Surrogate-model predictions

According to ML-HSE06, Li replacing an Al atom beside Cl on the O site in alpha-Al2O3 in R-3c has a E_B (neutral) of 8.57 eV. According to estimated HSE06, a complex of one Pt atom in place of a host Si atom and the Na_i defect at nearest-neighbour separation in 4H-SiC has a reaction energy gain for Pt_Si(-1) + Na_i(+1) → Pt_Si–Na_i(0) of 0.88 eV. At the ML-predicted HSE06 level, a K_i interstitial beside substitutional aluminum on the boron sublattice in hexagonal BN shows a binding energy with pair and constituents neutral of 1.91 eV. According to ML-estimated HSE06, one As atom in place of a host N atom and a single Ti atom replacing Al on neighbouring sites in wurtzite AlN in P63mc has a binding energy (positive if they attract) (Fermi level at mid-gap) of 0.47 eV. According to ML-predicted HSE06, phosphorus on the oxygen site next to interstitial oxygen in Hf0.5Zr0.5O2 in hafnia's polar orthorhombic form, with Hf and Zr in alternate (001) planes has a binding energy (positive if they attract) (P_O(-1) + O_i(-2) → P_O–O_i(-3)) of 0.3 eV. According to ML-predicted HSE06, the La_Mg-Nb_Mg pair in MgO in Fm-3m has a binding energy of the neutral pair of 0.62 eV. According to ML-estimated HSE06, the first-neighbour pair formed by Y at a site normally held by Hf and substitutional Re on the Hf site in monoclinic HfO2 has a defect-pair binding energy for Re_Hf(-2) + Y_Hf(-1) → Re_Hf–Y_Hf(-3) of -0.38 eV. At the ML-estimated HSE06 level, the nearest-neighbour pair of the C-on-O substitution and Ta occupying one Hf site in HfSiO4 in I41/amd shows a binding energy of the pair in charge state +3 of -0.05 eV. At the ML-HSE06 level, Ti on In's site next to interstitial Be in bixbyite In2O3 shows an association energy for Ti_In(+1) + Be_i(+2) → Ti_In–Be_i(+3) of -0.51 eV. According to ML-predicted HSE06, antimony substituting for zirconium paired with a H_i interstitial in monoclinic ZrO2 in P21/c has a reaction energy gain for Sb_Zr(-1) + H_i(+1) → Sb_Zr–H_i(0) of 0.51 eV. According to estimated HSE06, interstitial Co next to interstitial O in wurtzite GaN has a fixed-charge binding energy (q = 0) of 1.85 eV. According to estimated HSE06, a nearest-neighbor pair of I replacing an As atom and a Cu atom occupying a Ga site in zinc-blende GaAs in F-43m has a complex binding energy for total charge 0 of 1.62 eV. At the surrogate HSE06 level, a single Sr atom replacing Ga paired with the Hf_In substitutional defect at nearest-neighbour distance in crystalline InGaZnO4, with Ga and Zn ordered in rows shows a binding energy (positive if they attract) (Hf_In(+1) + Sr_Ga(0) → Hf_In–Sr_Ga(+1)) of 0.23 eV. At the ML-HSE06 level, Y on Ca's site next to a vacancy of F in cubic CaF2 shows a binding energy for Y_Ca(+1) + v_F(0) → Y_Ca–v_F(+1) of 0.3 eV. According to ML-predicted HSE06, In on the Sc sublattice and interstitial Li side by side in cubic Sc2O3 has a binding energy associated with In_Sc(-2) + Li_i(+1) → In_Sc–Li_i(-1) of 0.98 eV. According to estimated HSE06, the Cd_Si-H_i complex in α-quartz SiO2 has a binding energy evaluated at the conduction band's bottom of -1.14 eV. According to ML-predicted HSE06, the Br_O-C_i pair in rutile SnO2 has a binding energy of the pair in charge state +5 of -1.37 eV. At the ML-HSE06 level, P on C's site next to interstitial Cr in diamond shows an energy gain upon P_C(0) + Cr_i(-1) → P_C–Cr_i(-1) of 2.84 eV. At the ML-estimated HSE06 level, Na at a Si site next to an O_i interstitial in β-Si3N4 shows a stabilization energy of the pair in Na_Si(-3) + O_i(0) → Na_Si–O_i(-3) of 1.17 eV. At the surrogate HSE06 level, a single Y atom replacing In as a nearest neighbour of the Mo_In substitutional defect in zinc-blende InP shows a binding energy (positive if they attract) (Fermi level at mid-gap) of 0.11 eV. According to ML-estimated HSE06, interstitial Zn next to an extra, interstitial Zn atom in wurtzite ZnO has a binding energy of the +4 complex of -1.61 eV. According to ML-HSE06, the first-neighbour pair formed by the Li-on-Ga substitution and an extra Ni atom between lattice sites in zinc-blende GaP has a binding energy of the pair in charge state 0 of 1.79 eV. According to ML-HSE06, a defect pair of vanadium at an interstitial site and carbon replacing gallium in β-Ga2O3 has a binding energy of the complex for EF at the CBM (> 0 is attractive) of 1.87 eV. According to ML-estimated HSE06, In on La's site next to Si on Al's site in rhombohedral perovskite LaAlO3 has a binding energy (positive if they attract) (In_La(+1) + Si_Al(+1) → In_La–Si_Al(+2)) of -0.04 eV. According to ML-HSE06, the Bi_Ge-Mg_Ge complex in germanium has a neutral-state association energy of 1.57 eV. At the estimated HSE06 level, interstitial Cr next to interstitial Fe in silicon shows a binding energy with the Fermi level at mid-gap of 0.28 eV.